Approximate values from a learned model for known or invented materials (not first-principles results):

Y3CuP3O15 [Cc]
functional: ML-r2SCAN+U
hole eff. mass: 8.6 m_0

cubic LiRa2NpO6 [Fm-3m]
functional: ML-r2SCAN
hole eff. mass: 3.05 m_0

Ni3Mn2Si4O14 [C2/c]
functional: ML-r2SCAN+U
hole eff. mass: 10.8 m_0

rhombohedral PbZrGe2O7 [R-3]
functional: ML-r2SCAN
hole eff. mass: 1.84 m_0

hexagonal KCuFe2O4 [P-6m2]
functional: ML-r2SCAN+U
hole eff. mass: 5.3 m_0

tetragonal Mg15CoO16 [P4/mmm]
functional: ML-r2SCAN+U
hole eff. mass: 10.0 m_0

C18H9BBrF2P3 [P-1]
functional: ML-r2SCAN+rVV10
hole eff. mass: 6.4 m_0

monoclinic K4Mg2GeTe2Se5 [C2]
functional: ML-r2SCAN+rVV10
hole eff. mass: 1.98 m_0

monoclinic Hg2Ni3O8 [C2/m]
functional: ML-r2SCAN+U
hole eff. mass: 2.66 m_0

MgCd2TeSe2 [P21/c]
functional: ML-r2SCAN+rVV10
hole eff. mass: 0.90 m_0

orthorhombic RbTl2VCl5 [Immm]
functional: ML-r2SCAN+U+rVV10
hole eff. mass: 15.6 m_0

rhombohedral NaPaAs2 [R-3m]
functional: ML-r2SCAN
hole eff. mass: 1.54 m_0